# Neural-network predictions for materials that may not exist (not calculations)

[an ML model of a dielectric-dependent hybrid+SOC] SrTiO3/Ba0.5Sr0.5HfO3 heterojunction grown on SrTiO3(001) (remark: this method failed a lab check): barrier height for holes going from SrTiO3 to Ba0.5Sr0.5HfO3 = 0.68 eV
[ML-DFT-r2SCAN] Ge4O26Sn3Ta6 (P-62m): me* = 2.29 mₑ
[ML-r²SCAN on a learned potential's paths] dichromium carbide (P-31m), Cr vacancy migration, path: the easiest: diffusion energy barrier = 2.02 eV
[ML-DFT-r2SCAN] LaFeAl5 (P4/mmm), (201) surface: workfunction = 3.66 eV
[ML-r²SCAN+rVV10 with HSE06 band edges] Sr5Lu5Ag5Se6S9 (C2/m), Sr on Lu's site (remark: further charges may be stable): (0/−1) defect level above the top of the valence band = 0.07 eV
[ML-DFT-r2SCAN] Mo3Pb/amorphous HfO2 interface (remark: a learned potential made the glass): work of adhesion Wad for rigid separation = 0.68 J m⁻²
[ML-r²SCAN+rVV10] P6/mmm YCu5(0001)/F-43m CdTe(100) interface (remark: this method failed a lab check): ideal work of separation = 1.61 J m⁻²
[ML-DFT-r2SCAN] Mg3RhSn2 (Immm): bulk modulus = 64 GPa
[ML-DFT-r2SCAN] praseodymium aluminum silicide Pr3Al4Si6 (P-3m1) (remark: 4f levels left out): estimated electronic band gap = 0.00 eV
[ML-DFT-r2SCAN] Na-Mg-Pb compound Na4Mg4Pb3 (Pmmm), (120) surface plane: specific surface energy = 0.45 J m⁻²
[ML-r²SCAN with HSE06 band edges] CuAl on ZnO(0001) (remark: this method failed a lab check): n-type Schottky barrier = -0.80 eV
[ML-DFT-r2SCAN] AsIn3MgSSe3 (C2/c): estimated electronic band gap = 0.96 eV
[an ML model of the study of a defect (r²SCAN, against HSE06's band edges, with one trapped carrier's self-interaction removed)] Be3WN4 (Pmn21), Mn on Be's site (remark: further charges may be stable): mid-gap defect formation energy in the most favourable chemical-potential limit = 0.72 eV
[ML-DFT-r2SCAN] Ba-Ga-In compound Ba6GaIn (I4/mmm): estimated electronic band gap = 0.00 eV
[ML-r²SCAN with HSE06 band edges] GeIn2Se2 (Pnma), Se vacancy, in the growth that favours it most (remark: further charges may be stable): ΔHf (EF = E_VBM + Eg/2) = 1.20 eV
[an ML model of a calculation of effective masses (r²SCAN on HSE06's structure, without spin-orbit coupling)] lithium thorium telluride Li4ThTe4 (P-3m1): average effective mass of holes = 0.97 mₑ